Machine-learning estimates, not calculations

Crystal, Functional, Remark, Result
Pm-3m NbO(110) on Pm-3m BaSnO3(100), estimated r2SCAN+rVV10, this method failed a lab check: work of separation, interface separation energy 2.22 J/m^2
Pm-3m LaPd3(111) on Pm-3m NbO(100), estimated r2SCAN+rVV10, -, interface separation energy 2.91 J/m^2
Cmcm Sr3Sn2O7(100) on Amm2 BaTiO3(010), estimated r2SCAN+rVV10, -, interface separation energy 0.69 J/m^2
Pna21 BeSiN2(100) on Cmc21 Al4CO4(010), estimated r2SCAN+rVV10, -, interface separation energy 2.29 J/m^2
R-3 La4Ti3O12(10-14) on Pnma CaTiO3(010), estimated r2SCAN+rVV10, -, interface separation energy 1.53 J/m^2
AuCu3-type TmIn3(100)/tetragonal ZrO2(001), estimated r2SCAN+rVV10, this method failed a lab check: work of separation, interface separation energy 1.36 J/m^2
trigonal Ti3O(10-10)/orthorhombic Al4CO4(110), estimated r2SCAN+rVV10, this method failed a lab check: work of separation, interface separation energy 2.28 J/m^2
Os(0001)/Sr-terminated orthorhombic perovskite-structured SrHfO3(010), estimated r2SCAN+rVV10, this method failed a lab check: a work of adhesion's change between two substrates, work of interfacial separation per unit area 0.93 J/m^2
cubic Mo3Ge(100)/bcc Nb(100), estimated r2SCAN+rVV10, -, interface separation energy 4.61 J/m^2
Pm-3m ScAl3(111) on Pm-3m RuAl(111), estimated r2SCAN+rVV10, -, interface separation energy 4.62 J/m^2
Pm-3m BaMoO3(111) on Fm-3m HoAs(100), estimated r2SCAN+rVV10, -, interface separation energy 2.01 J/m^2
P-3m1 SiTe2(0001) on I4/mmm In(001), estimated r2SCAN+rVV10, -, interface separation energy 0.73 J/m^2
fluorite-type PtIn2(111)/cubic Fe4N(100), estimated r2SCAN+rVV10, -, interface separation energy 2.68 J/m^2
α-Pt2Si(100)/rhombohedral CaSnF6(01-12), estimated r2SCAN+rVV10, this method failed a lab check: work of separation, interface separation energy 0.47 J/m^2
Ba(110) on Ti-ended Ti2SC(0001) (211 MAX structure), estimated r2SCAN+rVV10, "this method has passed no lab check, and failed one on pairs that react", work of interfacial separation per unit area 1.68 J/m^2
Im-3m Li(100) on F-43m BP(100), estimated r2SCAN+rVV10, this method failed a lab check: work of separation, interface separation energy 2.78 J/m^2
cubic Ir3Ge7(100)/bcc V(100), estimated r2SCAN+rVV10, -, interface separation energy 3.9 J/m^2
Nb(110)/antifluorite-structured Na2O(110), estimated r2SCAN+rVV10, this method failed a lab check: a work of adhesion's change between two substrates, work of interfacial separation per unit area 1.7 J/m^2
α2-Ti3Al(0001)/trigonal Ti2O(0001), estimated r2SCAN+rVV10, -, interface separation energy 4.62 J/m^2
P63/mmc Zr(10-11) on I41/amd YSi2(001), estimated r2SCAN+rVV10, -, interface separation energy 3.63 J/m^2
trigonal ZrTe2(0001)/orthorhombic Ge2ON2(010), estimated r2SCAN+rVV10, this method failed a lab check: work of separation, interface separation energy 0.31 J/m^2
C15 YRh2(110)/monoclinic TaSb2(001), estimated r2SCAN+rVV10, -, interface separation energy 3.69 J/m^2
hexagonal Si3N4(10-10)/tetragonal Na2HgO2(001), estimated r2SCAN+rVV10, -, interface separation energy 1.5 J/m^2
cubic C(110)/orthorhombic Rh2O3(100), estimated r2SCAN+rVV10, -, interface separation energy 3.16 J/m^2